Machine-learning estimates, not calculations

1. baddeleyite-type hafnia, hafnium-site molybdenum paired with oxygen-site tellurium (Mo_Hf–Te_O): ML-HSE binding energy of the complex for neutral defects (energy cost of separating the pair) 0.84 eV
2. beta-silicon nitride, silicon-site zirconium paired with an oxygen interstitial (Zr_Si–O_i): surrogate HSE binding energy of the complex for (Zr_Si–O_i)²⁻ from Zr_Si⁰ + O_i²⁻ (energy cost of separating the pair) 1.25 eV
3. C (Fd-3m), As on C's site next to In on C's site: surrogate HSE binding energy of the complex for neutral defects (energy cost of separating the pair) 3.2 eV
4. HZO (Pc), copper interstitial paired with a potassium interstitial (Cu_i–K_i), compositionally ordered alloy: ML-predicted HSE binding energy of the complex for Fermi level at the host's own trapped hole's level (energy cost of separating the pair) -0.44 eV
5. CuAu-I ordered GaInAs2 (P-4m2), indium-site scandium paired with a vacant indium site (Sc_In–Va_In), compositionally ordered alloy: ML-HSE binding energy of the complex for EF = Ev + Eg/2 (energy cost of separating the pair) 0.07 eV
6. 4H-silicon carbide, silicon-site tin paired with carbon-site vanadium: ML-predicted HSE binding energy of the complex for neutral defects (energy cost of separating the pair) 0.31 eV
7. c-boron nitride, nitrogen-site oxygen paired with a beryllium interstitial (O_N–Be_i): ML-estimated HSE binding energy of the complex for p-type limit, EF = Ev (energy cost of separating the pair) -2.29 eV
8. zinc-blende gallium(III) arsenide, gallium-site iron paired with gallium-site rhenium (Fe_Ga–Re_Ga): ML-predicted HSE binding energy of the complex for p-type limit, EF = Ev (energy cost of separating the pair) 0.12 eV
9. bixbyite indium(III) oxide, indium-site beryllium paired with indium-site magnesium (Be_In–Mg_In): ML-predicted HSE binding energy of the complex for (Be_In–Mg_In)⁺ from Be_In⁺ + Mg_In⁰ (energy cost of separating the pair) 0.92 eV
10. molybdenite (molybdenum disulphide) (P63/mmc), molybdenum-site manganese paired with molybdenum-site titanium (Mn_Mo–Ti_Mo): ML-HSE binding energy of the complex for neutral defects (energy cost of separating the pair) 0.7 eV
11. alpha-quartz SiO2 (P3221), As on Si's site next to Ca on Si's site: ML-HSE binding energy of the complex for (As_Si–Ca_Si)²⁺ from As_Si⁺ + Ca_Si⁺ (energy cost of separating the pair) 0.39 eV
12. alpha-Al2O3 (R-3c), Fe on Al's site next to La on Al's site: ML-estimated HSE binding energy of the complex for (Fe_Al–La_Al)²⁺ from Fe_Al⁺ + La_Al⁺ (energy cost of separating the pair) 0.39 eV
13. IGZO (P2/m), gallium-site magnesium paired with indium-site silicon (Mg_Ga–Si_In), compositionally ordered alloy: ML-predicted HSE binding energy of the complex for neutral defects (energy cost of separating the pair) 3.05 eV
14. hexagonal gallium(III) nitride, nitrogen-site arsenic paired with gallium-site lutetium (As_N–Lu_Ga): ML-estimated HSE binding energy of the complex for neutral defects (energy cost of separating the pair) -0.36 eV
15. cubic scandia, scandium-site lithium paired with scandium-site rhenium (Li_Sc–Re_Sc): estimated HSE binding energy of the complex for (Li_Sc–Re_Sc)³⁺ from Li_Sc⁰ + Re_Sc³⁺ (energy cost of separating the pair) 0.36 eV
16. 2H-tungsten diselenide, tungsten-site rhenium paired with an iron interstitial (Re_W–Fe_i): surrogate HSE binding energy of the complex for p-type limit, EF = Ev (energy cost of separating the pair) -0.8 eV
17. copper(I) oxide (Pn-3m), oxygen-site bromine paired with copper-site titanium (Br_O–Ti_Cu): ML-estimated HSE binding energy of the complex for p-type limit, EF = Ev (energy cost of separating the pair) -0.38 eV
18. cubic indium(III) phosphide (F-43m), indium-site calcium paired with indium-site magnesium (Ca_In–Mg_In): surrogate HSE binding energy of the complex for (Ca_In–Mg_In)⁻ from Ca_In⁻ + Mg_In⁻ + h⁺ (energy cost of separating the pair) -0.01 eV
19. diamond cubic silicon (Fd-3m), lithium interstitial paired with a sodium interstitial (Li_i–Na_i): ML-estimated HSE binding energy of the complex for (Li_i–Na_i)⁰ from Li_i⁺ + Na_i⁺ + 2 e⁻ (energy cost of separating the pair) 0 eV
20. diamond-cubic Ge (Fd-3m), As on Ge's site next to interstitial N: surrogate HSE binding energy of the complex for neutral defects (energy cost of separating the pair) 0.91 eV
21. CaF2 (Fm-3m), As on Ca's site next to Se on F's site: estimated HSE binding energy of the complex for (As_Ca–Se_F)²⁻ from As_Ca⁻ + Se_F⁻ (energy cost of separating the pair) 1.3 eV
22. zinc-blende aluminum arsenide (F-43m), aluminum-site boron paired with aluminum-site zinc (B_Al–Zn_Al): ML-estimated HSE binding energy of the complex for neutral defects (energy cost of separating the pair) 0.04 eV
23. rutile stannic oxide (P42/mnm), tin-site cadmium paired with tin-site tungsten (Cd_Sn–W_Sn): surrogate HSE binding energy of the complex for (Cd_Sn–W_Sn)²⁺ from Cd_Sn⁰ + W_Sn²⁺ (energy cost of separating the pair) 0.63 eV
24. MgO (Fm-3m), Cl on O's site next to Sc on Mg's site: ML-HSE binding energy of the complex for neutral defects (energy cost of separating the pair) 0.7 eV